Estimates, from a fitted model

ML-estimated lattice constant [Å]
CrSiTe₂.₇S₀.₃ (R3̄): 7.40
Cu0.4Zn0.6Cr2S4 (Fd-3m): 10.49
Dy₀.₅Ti₀.₅ (P6/mmm): 3.657
Rb₁.₄₈Mg₀.₈₆Ti₇.₁₄O₁₆ (I4/m): 10.09
SmCu₄.₃Al₇.₇ (I4/mmm): 8.45
Mg₂.₇Zn₀.₃Bi₂ (P3̄m1): 4.835
Ga₃Sb (P4₂/mnm): 7.05
DyB₃H₁₂ (Fm3̄c): 9.98
Cs2ReBr6 (Fm-3m): 10.73
BaMnBiO (P4/nmm): 4.335
CaNdFeSe₄ (I4/mmm): 9.34
Ba₃YbV₂O₉ (P6₃/mmc): 6.58
CeCuP2 (P4/nmm): 4.025
Pr₅Pd₃I (P6₃/mcm): 9.00
Ti₀.₈₂Hf₀.₁₈Ni₁.₀₆Sn (F4̄3m): 6.122
Cu₃Te₂Au (I4₁32): 8.87
Pb₀.₃₃Cd₀.₅₄₁Sr₀.₁₂₉Cl₀.₀₆F₁.₉₄ (Fm3̄m): 6.62
RbZnClF6 (P42/mnm): 6.94
ScGaFe₁₁ (I4/mmm): 7.82
ScSiRh₃ (Pm3̄m): 4.583
Ba₄MgRe₂O₁₂ (R3̄m): 6.45
Os₂PdAl (F4̄3m): 5.305
DyCo₂P₂ (I4/mmm): 3.850
YF₅ (P6/mmm): 6.119
Nb₀.₁Hf₀.₉N (Fm3̄m): 5.082
SrNi₅ (P6/mmm): 4.898
NbSe₁.₈₃S₀.₁₇ (P6₃/mmc): 3.610
Cr₂Zn₀.₃₆Cu₀.₆₄Se₄ (Fd3̄m): 11.05
Ba₂InIO₆ (Fm3̄m): 8.90
Ba₃SmBiO₆ (R3̄c): 9.06
Os₀.₉Ni₀.₁ (P6₃/mmc): 4.048
ErMgGa (P6/mmm): 7.12